Machine-learning estimates, not calculations

tetragonal NbAs (001) on a cubic Ir3Ge7 (110) substrate was studied in ML-predicted r2SCAN+rVV10, where its work of separation equals 3.79 J/m².
Within ML-predicted r2SCAN+rVV10, Rh (111) bonded to TaN-terminated TaN (11−21) (ε-TaN structure) (remark: this method has passed no lab check, and failed one on pairs that react) is found to have a work of separation of 4.08 J/m².
P-6m2 MoP(10-11) on R-3m KLaTe2(0001) was studied in ML-predicted r2SCAN+rVV10 (remark: this method failed a lab check: work of separation), where its work of separation equals 0.33 J/m².
Within ML-predicted r2SCAN+rVV10, cubic Laves phase LuIr2 (110) on a hexagonal Ti2InN (0001) substrate is found to have a work of separation of 5.15 J/m².